an ML model of the study of adsorption in HSE06+D4 (starting from r²SCAN's structures) gives a (0 4 1) slab of Ni₂Sr₃Ge₃ in Cmcm, #63 an adsorption energy of O by HSE06+D4 of -1.27 eV.
ML-r²SCAN+U and HSE06 predicts that Co5FeS8 in F-43m has an electronic permittivity of 11.9.
ML-r²SCAN on a learned potential's paths predicts that v_Ca migration in Fe₆CaGe₆ in Immm, #71 (path: the easiest) has a migration barrier of 1.84 eV.
ML-DFT-r2SCAN gives a (0001) slab of Ti₃Sc in R3̄, #148 a work function of 3.88 eV.
ML-r²SCAN+rVV10 gives Pt₂PdP₆ in Pnnm, #58 a formation energy of -0.64 eV per atom.
ML-r²SCAN+rVV10 gives the Sb (0001)/ML WSe₂ junction a unrelaxed work of separation of 0.26 J/m².
ML-DFT-r2SCAN gives amorphous 58.2MgO-31.9SiO₂-9.9Al₂O₃ (mol%) (remark: a learned potential made the glass) an estimated gap with tail states of 4.05 eV.
ML-DFT-r2SCAN gives a (2 1 1) slab of RuSrO₃ in Pm3̄m, #221 a surface energy of 1.37 J/m².
ML-r²SCAN+rVV10 with HSE06 band edges predicts that the Pt (111)/BiOCl (001) (matlockite type) interface has an electron barrier of 0.59 eV.
ML-r²SCAN+rVV10 gives the (010) surface of KAcCdTe3 in Cmcm a surface energy of 0.27 J/m².
ML-r²SCAN+U and HSE06 predicts that UCs₃O₄ in I4/mmm, #139 has a static dielectric constant of 12.8.
ML-r²SCAN+rVV10 with HSE06 band edges predicts that H on Se's site in MgCdZn2Se4 in I-42m (remark: further charges may be stable) has a transition level above valence band (0/-1) of 1.68 eV.